Neural-network predictions:

ML-RPBE predicts that C4 Hf1 N5 Nb2 Sc5 Zr1 (10-116) (R3m, no. 160) has an adsorption energy of CH3 by RPBE of 0.7 eV. an ML model of the study of adsorption in HSE06 (starting from r2SCAN's structures) predicts that La3 Se6 Y1 (110) (Cmc21, no. 36) has an adsorption energy of O by HSE06 of 0.8 eV. ML-r2SCAN+rVV10 gives Cl6 I2 Ru1 (I4/mmm, no. 139) a formation energy of -0.5 eV per atom. ML-r2SCAN+D3 gives a-GeAsTeS (atomic ratio Ge:As:Te:S = 9:14:68:9) (remark: a learned potential made the glass) a formation energy of 0.1 eV/atom. ML-DFT-HSE06 gives As1 Br1 Ga1 H1 (P3m1, no. 156) an estimated band gap of 1.8 eV. ML-DFT-r2SCAN gives a neutral oxygen monovacancy in Ba1 O4 Pd3 (Pm-3n, no. 223) (oxygen chemical potential at its upper limit) a formation energy of 3.2 eV. ML-r2SCAN+rVV10 predicts that LaLuSe3 (Cmcm) has a mean electron effective mass of 0.5 electron masses. ML-DFT-r2SCAN gives a neutral Bi vacancy in ZrNbBi2 (P4mm) (Bi-rich) a formation energy of 1.9 eV. ML-DFT-HSE06 predicts that In vacancy in InAlS3 (Cc) (remark: further charges may be stable) has a transition level above valence band (0/-1) of 1.1 eV. ML-r2SCAN with hybrid band edges gives a-Zr0.8Ga0.2O1.63N0.18 in contact with Si (remark: a learned potential made the glass; this method failed a lab check) an electron barrier of 1.0 eV. ML-r2SCAN+rVV10 with HSE06 band edges predicts that orthorhombic NiB(010)/tetragonal SnO2(110) (remark: this method failed a lab check) has an electron barrier of -0.1 eV. ML-DFT-r2SCAN predicts that Na2ThNpN4 (C2/m) has an estimated band gap of 1.0 eV. ML-r2SCAN+rVV10 predicts that Ge3 Nb1 Sc3 Se8 Ti1 (P-1, no. 2) has an estimated band gap of 0.0 eV. ML-r2SCAN+rVV10 gives Al1 Sb1 Te1 (P3m1, no. 156) a bulk modulus of 25 GPa. ML-DFT-r2SCAN predicts that amorphous Ti69N23Mo8 (remark: a learned potential made the glass) has a density of 5.2 g/cm³. ML-DFT-r2SCAN gives V6NiZn (Pm-3) a formation energy of -0.1 eV per atom. ML-DFT-r2SCAN gives a neutral nickel monovacancy in Co1 Ga2 Ni1 (Cmcm, no. 63) (nickel chemical potential at its upper limit) a formation energy of 0.8 eV. ML-DFT-r2SCAN predicts that Be1 Co4 Fe2 Ir3 (P1, no. 1) has a bulk modulus of 222 GPa. ML-r2SCAN+rVV10 with HSE06 band edges predicts that Fm-3m Au(111) on C2/m Gd3BiO3(001) (remark: this method failed a lab check; 4f levels left out) has an electron barrier of 1.0 eV. ML-DFT-PBEsol gives Hf3 S4 (I4/m, no. 87) an estimated band gap of 0.0 eV. ML-DFT-r2SCAN gives Hf1 Li3 S8 Sc3 (R-3m, no. 166) a mean electron effective mass of 0.6 electron masses. ML-DFT-r2SCAN gives Bi4PtAu2S4 (C2/m) a bulk modulus of 48 GPa. ML-DFT-r2SCAN gives Br4 Dy4 H4 I1 N1 (P-1, no. 2) an electronic permittivity by r2SCAN of 4.4. an ML model of the study of adsorption in HSE06 (starting from r2SCAN+rVV10's structures) gives La1 S12 Y7 (011) (C2/c, no. 15) an adsorption energy of O by HSE06 of 1.0 eV. ML-r2SCAN+rVV10 gives Lu3 Sr2 Te8 Y1 (P21/m, no. 11) (remark: without LO-TO splitting) a highest zone-center phonon frequency of 179 cm⁻¹. ML-HSE06 + SOC predicts that the InAlN (In fraction 0.1875)/AlGaN (Al fraction 0.375) interface (substrate: Al0.1875Ga0.8125N(0001)) (remark: this method failed a lab check) has an electron barrier from the first layer into the second of 0.1 eV. ML-DFT-r2SCAN predicts that Co2 Mg1 O4 (Pnma, no. 62) has an electronic permittivity of 7.2. ML-r2SCAN+rVV10 predicts that double-layer Nb2CoSe6 (remark: this method failed a lab check) has a work of separation of 0.36 J/m². ML-HSE06 + SOC gives the GaAs/GaPSb (Sb fraction 0.3125) interface (substrate: In0.375Al0.625As(001)) (remark: this method failed a lab check) an electron barrier from the first layer into the second of 0.3 eV. ML-DFT-r2SCAN gives a-Zr–Ba–Hf–O (27.1 at.% Zr, 5.6 at.% Ba, 2.5 at.% Hf and 64.8 at.% O) (remark: a learned potential made the glass) a static dielectric constant of 21. ML-DFT-r2SCAN gives Cu5 Mn1 Pt4 (C2/m, no. 12) a bulk modulus of 194 GPa. an ML model of the study of adsorption in HSE06+D4 (starting from r2SCAN's structures) predicts that the (101) surface of CuGe2 (Pnnm) has an adsorption energy of H by HSE06+D4 of 0.1 eV.